# Learned estimates of DFT results (not calculations)

When Ti3GaC2 MAX phase is calculated with ML-r²SCAN, the resistivity at 300 K is 18.5 μΩ cm. We ran ML-r²SCAN on Pd2ZrPt in #225 and found that its resistivity at 300 K is 13.8 μΩ cm. When Hf3Zr3Al7Cu8P8 in #25 is calculated with ML-PBEsol + SOC, the resistivity at 300 K is 28.0 μΩ cm. We ran ML-r²SCAN on MnLi in P4/nmm and found that its resistivity at 300 K is 25.8 μΩ cm. We ran ML-r²SCAN on LaHf4N6 in #63 and found that its resistivity at 300 K is 56 μΩ cm. We ran ML-r²SCAN on Y3Zr2Nb4Bi3 in #164 and found that its resistivity at 300 K is 99 μΩ cm. When ZrCuGa in Pnma is calculated with ML-r²SCAN, the resistivity at 300 K is 42.8 μΩ cm. When BeB4 (beryllium tetraboride) in #58 is calculated with ML-r²SCAN, the resistivity at 300 K is 25.2 μΩ cm. When LaNdO in #123 is calculated with ML-r²SCAN, the resistivity at 300 K is 43.1 μΩ cm. We ran ML-r²SCAN on Mn2RhSe4S2 in Pa-3 and found that its resistivity at 300 K is 129 μΩ cm. We ran ML-r²SCAN on ScTi8O6 in #164 and found that its resistivity at 300 K is 71 μΩ cm. When HoRuSi in Pnma is calculated with ML-r²SCAN, the resistivity at 300 K is 72 μΩ cm. When Zn4TaCu3 in #25 is calculated with ML-r²SCAN, the resistivity at 300 K is 19.9 μΩ cm. We ran ML-PBEsol + SOC on Ta6NbW2 in #12 and found that its resistivity at 300 K is 18.3 μΩ cm. When LaThCd4 in #191 is calculated with ML-r²SCAN, the resistivity at 300 K is 48 μΩ cm. When Ca8Ta3Si6Sb4N14 in #1 is calculated with ML-r²SCAN, the resistivity at 300 K is 53 μΩ cm. When CaYSi2 in #10 is calculated with ML-r²SCAN, the resistivity at 300 K is 42.0 μΩ cm. When CsLi8Br in #160 is calculated with ML-GGA-PBEsol, the resistivity at 300 K is 20.2 μΩ cm. When Ac2Cu3Si2Ge2 in #131 is calculated with ML-GGA-PBEsol, the resistivity at 300 K is 25.4 μΩ cm. When Ho2NiAg6 in Cmmm is calculated with ML-r²SCAN, the resistivity at 300 K is 14.2 μΩ cm. When Rh2B in #225 is calculated with ML-r²SCAN, the resistivity at 300 K is 9.2 μΩ cm. We ran ML-GGA-PBEsol on La2MnVS6 in #14 and found that its resistivity at 300 K is 181 μΩ cm. We ran ML-PBEsol + SOC on Sc2PtGe2 in #127 and found that its resistivity at 300 K is 54 μΩ cm. We ran ML-r²SCAN on Ti5O4N in #166 and found that its resistivity at 300 K is 72 μΩ cm.